Estimates for ideal, clean interfaces

With surrogate r2SCAN+rVV10, we obtain for nickel monosilicide (011)/TaNi₂(001) a work of separation W_sep of 4.1 J/m2.